Formula & Theory & Remark & Result \\
\hline
interface between a-Si0.9Ga0.1O1.67N0.19 and gallium nitride & ML-r2SCAN with hybrid band edges & a learned potential made the glass; this method failed a lab check & ΔEc (Si0.9Ga0.1O1.67N0.19 relative to GaN) 3.4 eV \\
amorphous Be0.6Sr0.4O1 on monolayer WSe2 & ML-r2SCAN with hybrid band edges & a learned potential made the glass; this method failed a lab check & ΔEc (Be0.6Sr0.4O1 relative to WSe2) 3.2 eV \\
interface between a-In0.6Y0.4O0.91N0.39 and gallium nitride & ML-r2SCAN with hybrid band edges & a learned potential made the glass; this method failed a lab check & ΔEc (In0.6Y0.4O0.91N0.39 relative to GaN) -1.0 eV \\
interface between a-Ho0.9Hf0.1O1.55 and 1L tungsten disulfide & ML-r2SCAN with hybrid band edges & a learned potential made the glass; this method failed a lab check; 4f levels left out & ΔEc (Ho0.9Hf0.1O1.55 relative to WS2) 3.0 eV \\